Rough figures, taken from calculations and perturbed at random.

System: the Ge–Ti complex (GeAl–TiAl) in AlN (aluminium nitride); functional: approximate HSE; pairing energy (positive means attraction) for Ge_Al (q = -1) + Ti_Al (q = -1) ⇌ (Ge_Al-Ti_Al) (q = -2): about 0.7 eV.
When F on O's site next to Zn on Al's site in alpha-Al2O3 (R-3c) is treated with approximate HSE, the pairing energy (positive means attraction) for Fermi energy at the conduction band edge is 0.67 eV.
The approximate HSE number for the pairing energy (positive means attraction) for Be_C (q = -2) + P_C (q = +1) ⇌ (Be_C-P_C) (q = -1) of the Be–P complex (BeC–PC) in cubic C (carbon) (Fd-3m, No. 227) is about 1.85 eV.
If you need the pairing energy (positive means attraction) for N_O (q = 0) + V_Al (q = -3) ⇌ (N_O-V_Al) (q = -3) for the N–vacancy complex (NO–VAl) in θ-aluminum(III) oxide (remark: N_O–v_Al(-3) may not be converged; N_O–v_Al can rearrange into a lower defect; v_Al(-3) may not be converged), approximate HSE gives -0.2 eV.
